Estimates, from a fitted model

ML-estimated bandgap [electronvolts]
indium telluride chloride = 2.4
TlBiSe₃ = 0.66
PTeOs = 0.9
K₂Bi₈S₁₃ = 1.1
Cs₀.₀₃Rb₁.₉₇PdCl₆ = 2.0
Eu₃P₄RhO₁₆ = 2.5
Ce₁.₉La₀.₁ZnMgO₆ = 3.1
Mg₃Sb₁.₅₇Bi₀.₄₃ = 0.40
rhombohedral ScHSe₁.₉₅Te₀.₀₅ [R3̄m, no. 166] = 1.5
Cs₂ReBr₆ = 2.1
BaNb2V2O11 = 2.1
RbZn2GaTe4 = 1.7
Ba₄TiBN₅ = 2.1
In₀.₇₃Sb₁.₂₇S₀.₃ = 0.59
Sr₂SmTaO₆ = 4.4
Ni(CO)₂ = 2.6
Na₃TeClO₄ = 4.0
Na2Ir0.62Ru0.38O3 = 0.41
RbSiB3O7 = 7.3
CaCe₁.₂₈Sm₀.₇₂S₄ = 2.0
Se₀.₉₁Te₀.₀₉ = 1.7
Cs₂SrTa₂O₇ = 3.8
Rb₃Nb₂VSe₁₁ = 1.1
Sr2ZrTi2Se3O17 = 3.3
GaAs₀.₉₆Sb₀.₀₄ = 1.3
Sc₂Hg₂CCl₄ = 2.3
PrLuTe3 [Cmcm] = 0.8
hexagonal europium trihydride [P6₃/m, no. 176] = 2.0
AsPCe₀.₉Sm₀.₁ = 0.57
Rb2Ce(AsO4)2 = 2.7
Sb₁.₁₅Cr₀.₈₅S₃ = 1.0
Dy0.77Sc1.23Se3 = 1.2